# Surrogate-model predictions for real and hypothetical materials (not calculations)

[ML-r2SCAN+rVV10] intermetallic Sc6Os7Ti16 (Fm-3m, #225): shear modulus G = 45 GPa